Values estimated by a neural network for real and hypothetical materials

According to ML-r²SCAN, Rh3Co5Be18Sc2Mg12 (space group #225) has an estimated band gap of 0.00 eV.
According to ML-r2SCAN+rVV10, a film of Ge2ON2(110) on Co2MnSi(110) (remark: this method failed a lab check) has a work of separation of 2.29 J/m².
According to ML-r²SCAN, BaSi12Zn5 (space group #71) has a plasma frequency of 2.21 eV.
At the ML-r2SCAN+rVV10 level, B10H10N6O (space group #15) shows an electron effective mass of 2.74 electron masses.
At the ML-r2SCAN+rVV10 with HSE06 band edges level, C on Sb's site in Ba5Sb4 (space group Cmce) (remark: further charges may be stable) shows a transition level above valence band (0/-1) of 0.43 eV.
According to ML-r²SCAN, the (112) facet of ScAgTe2 (space group #141) has an ionization energy of 5.07 eV.
According to an ML model of the bands' velocities (r2SCAN, with PBEsol's spin-orbit correction), Pt3Ni4In2Y2Ca3 (space group #139) has a plasma energy in r2SCAN of 3.11 eV.
At the ML-r2SCAN+U level, the (11-1) surface of FeBiO2F2 (space group C2/c) (from the bulk band edges) shows an ionization energy of 6.41 eV.
At the ML-r2SCAN+rVV10 level, InGePSe (space group #160) shows an estimated band gap of 0.62 eV.
According to ML-HSE06, the (001) facet of PdH2Se4O14 (space group #14) (from the bulk band edges) has an ionization energy of 8.75 eV.
According to ML-r²SCAN, Ir7Fe3Mg15Ba7 (space group #25) has a bulk modulus of 42.5 GPa.
According to ML-r²SCAN, the SiTi/a-Al2O3 interface (remark: a learned potential made the glass) has a unrelaxed work of separation of 1.68 J/m².